Surrogate-model predictions

Formula; Space group; System; Functional; Remark; Result
wurtzite AlN; -; Zn-on-Al substitution directly beside one Sn atom in place of a host Al atom; ML-estimated HSE06; shallow levels aren't counted; thermodynamic 0/-2 level above the valence band 4.97 eV
wurtzite GaN; P63mc; single Ga interstitial with Hf substituting for Ga as its nearest neighbour; estimated HSE06; shallow levels aren't counted; transition level above valence band (+2/0) 2.83 eV
zinc-blende GaAs; -; sodium atom at an interstitial site beside a copper interstitial; ML-estimated HSE06; shallow levels aren't counted; ε(+2/0) referenced to the valence band edge 0.98 eV
bixbyite Sc2O3; -; Sc monovacancy next to interstitial vanadium; ML-predicted HSE06 hybrid DFT; shallow levels aren't counted; (-2/-1) thermodynamic transition level above the valence band edge 4.52 eV
hexagonal La2O3; -; nearest-neighbor pair of substitutional Se on the O sublattice and Cl at an O site; ML-HSE06; shallow levels aren't counted; +5/+3 level relative to the VBM 0.86 eV
rutile TiO2; -; complex of a Li atom at an interstitial site and a Ni interstitial; ML-estimated HSE06; shallow levels aren't counted; transition level above valence band (+3/+2) 1.81 eV
monoclinic HfO2; -; Nb on Hf's site next to P on O's site; ML-HSE06; shallow levels aren't counted; transition level above valence band (+8/+6) 1 eV
h-BN; -; Nb substituting for B next to the Be_B substitutional defect; ML-HSE06; shallow levels aren't counted; E(0/-1) − E_VBM 3.69 eV
rock-salt MgO; -; one As atom in place of a host O atom immediately neighbouring the Li_Mg substitutional defect; estimated HSE06; shallow levels aren't counted; position of the +4/+2 level above the VBM 0.88 eV
silicon; -; Ga in place of one Si atom beside a B_Si substitution; ML-predicted HSE06; shallow levels aren't counted; transition level for 0/-1 relative to the VBM 0.21 eV
germanium; -; S-on-Ge substitution adjacent to Li at an interstitial site; ML-estimated HSE06; shallow levels aren't counted; (+1/-1) level measured from the valence band maximum 0.73 eV
alpha-SnO; -; nearest-neighbor pair of manganese on the tin site and iron on the tin site; ML-predicted HSE06; shallow levels aren't counted; ε(+1/0) above the valence band maximum 0.4 eV
α-Al2O3; -; beryllium in place of one aluminum atom paired with indium in place of one aluminum atom; surrogate HSE06; shallow levels aren't counted; +2/+1 level, VBM-referenced 0.32 eV
α-quartz SiO2; -; nearest-neighbour configuration of N at an interstitial site and Si at a site normally held by O; ML-predicted HSE06; shallow levels aren't counted; transition level above valence band (+3/+2) 0.88 eV
4H-SiC; -; Ga atom occupying a Si site paired with a N_i interstitial; ML-estimated HSE06; shallow levels aren't counted; thermodynamic -1/-2 level above the valence band 2.67 eV
β-Ga2O3; C2/m; La on Ga's site next to Li on Ga's site; ML-HSE06; shallow levels aren't counted; 0/-1 ionization level above the VBM 1.81 eV
zinc-blende CdTe; -; P on Te's site next to interstitial Te; surrogate HSE06; shallow levels aren't counted; thermodynamic charge transition level (0/-1) from the valence band 0.6 eV
zinc-blende InP; -; C_In substitution next to a Cl atom occupying a P site; ML-estimated HSE06; shallow levels aren't counted; ε(0/-1) referenced to the valence band edge 1.3 eV
monoclinic ZrO2; -; substitutional Sn on the Zr sublattice next to an extra, interstitial N atom; ML-HSE06; shallow levels aren't counted; location of ε(+1/-1) above the valence band edge 2.58 eV
C; Fd-3m; tin replacing a carbon atom paired with interstitial copper; ML-estimated HSE06; shallow levels aren't counted; (0/-1) level measured from the valence band maximum 4.07 eV
HfZrO4; Pc; Be_Zr-Ga_Hf pair, an ordered alloy; ML-HSE06; shallow levels aren't counted; energy of the -1/-3 transition above the valence band top 1.71 eV
InGaZnO4; P2/m; nearest-neighbour configuration of a single Sb atom replacing Zn and a single Sn atom replacing In, an ordered alloy; estimated HSE06; shallow levels aren't counted; +4/+2 ionization level above the VBM 1.79 eV
zircon-type ZrSiO4; -; nearest-neighbor pair of substitutional magnesium on the silicon sublattice and germanium replacing a zirconium atom; surrogate HSE06; shallow levels aren't counted; (+2/+1) level measured from the valence band maximum 0.08 eV
cubic Y2O3; Ia-3; nearest-neighbour pair of one Sn atom in place of a host Y atom and Zr occupying one Y site; estimated HSE06; shallow levels aren't counted; -1/-2 level relative to the VBM 5.22 eV